ML estimates for real and hypothetical materials

| Compound | Symmetry | Functional | Mean interband ε″ (800–2500 nm) |
|---|---|---|---|
| BiCuCrAl₉Np₃ | I4̄m2 | ML-r²SCAN+rVV10 | 42.6 |
| Zn₆TiMg₅ | Cmmm | ML-r²SCAN | 60.7 |
| Au₂As | I4/mmm | ML-r²SCAN | 31.9 |
| Y₆Sc₆Si₈Au₉ | P4̄3m | ML-r²SCAN | 22.7 |